compound	symmetry	system	functional	remark	result
monoclinic PdF5	C2/c	-	ML-hybrid DFT (HSE06)	-	predicted band gap 1.0 eV
Sc2GaIO8	Cmmm	-	ML-hybrid DFT (HSE06)	-	predicted band gap 3.2 eV
tetragonal TaCo2Be	P4/mmm	-	ML-DFT (r2SCAN)	-	predicted band gap 0.0 eV
single-layer MoSe2/Td-WTe2 interface	-	-	ML-r2SCAN+rVV10	-	unrelaxed work of separation W_sep 0.3 J/m²
amorphous germanium-tellurium-selenium (25 at.% Ge, 36 at.% Te and 39 at.% Se)	-	-	ML-DFT (r2SCAN)	a learned potential made the glass	DC dielectric constant 14
monoclinic Ca6As2PCl3	C2/m	(11-3) surface plane	ML-r2SCAN+rVV10	-	surface energy per unit area 0.6 J/m²
a-Si30Al7.2B5.1O16.2N41.5	-	-	ML-DFT (r2SCAN)	a learned potential made the glass	DC dielectric constant 8
cubic Er3Au3Cr4	I-43d	-	ML-DFT (r2SCAN)	without LO-TO splitting	top zone-centre optical mode 231 cm⁻¹
rhombohedral HfIn6Ni12Ru2Rh3O36	R3	migration of the rhodium interstitial, ion charge: 1, path: the easiest	ML-HSE06 on a learned potential's paths	-	E_mig 1.1 eV
CaF2(111) (Fm-3m)/TeO2(110) (P4_12_12) heterojunction	-	-	ML-r2SCAN+rVV10 with HSE06 band edges	-	valence-band offset (film minus the substrate) -3.0 eV
TaNi3(001) (Pmmn) on TeO2(100) (P4_12_12)	-	-	ML-r2SCAN+rVV10 with HSE06 band edges	this method failed a lab check	n-SBH 1.9 eV
cubic CaMgNi4	F-43m	neutral magnesium vacancy defect, magnesium-rich environment	ML-DFT (r2SCAN)	-	formation enthalpy 1.9 eV
Ti4O5(101) (I4/m)/GeF2(101) (P2_12_12_1)	-	-	ML-r2SCAN+rVV10	this method failed a lab check	work of separation W_sep 3.0 J/m²
a-Si26.4Al5.9B2.4O65.3	-	-	ML-r2SCAN+rVV10	a learned potential made the glass	mass density 2.3 g/cc
NbC–BP(001) interface	-	-	ML-DFT (r2SCAN)	-	interface energy 1.4 J/m²
orthorhombic K2Ge2Se5	Cmcm	(100) surface plane	ML-DFT (r2SCAN)	-	surface energy per unit area 0.1 J/m²
tetragonal NbCo2Cu	P4/mmm	-	ML-DFT (r2SCAN)	-	predicted band gap 0.0 eV
single-layer WSSe (Se side down)/PtTe interface	-	-	ML-r2SCAN+rVV10 with HSE06 band edges	this method failed a lab check	n-SBH 1.4 eV
Al0.1875Ga0.8125As0.125Sb0.875/Al0.125Ga0.875Sb on In0.25Ga0.75Sb(001)	-	-	ML-HSE06 with spin–orbit coupling	this method failed a lab check	conduction-band offset (second layer minus the first layer) 0.1 eV
monoclinic Lu2Al3N5	P2/m	-	ML-DFT (r2SCAN)	-	predicted band gap 1.0 eV
Pr2O3	Pnma	-	ML-hybrid DFT (HSE06)	-	high-frequency dielectric constant 4.3
tetragonal Mg3FeIn12	P4/mmm	-	ML-DFT (r2SCAN)	-	formation energy 0.0 eV/atom
HoRh(110) (Pm-3m) on Zn2SnO4(001) (Imma) [spinel (100)]	-	-	ML-r2SCAN+rVV10 with HSE06 band edges	this method failed a lab check; 4f levels left out	n-SBH -0.2 eV
Pb0.5Sr0.5ZrO3/Sr0.5Ba0.5HfO3 interface grown on SrZr0.5Sn0.5O3(001)	-	-	an ML model of a dielectric-dependent hybrid with spin–orbit coupling	this method failed a lab check	valence-band offset (first layer minus the second layer) 1.3 eV